Formula	Theory	Interfacial dipole shift [eV]
Pm-3m FeCo(110) on R-3m Bi2Se3(0001), fit 2	ML-r2SCAN+rVV10	0.1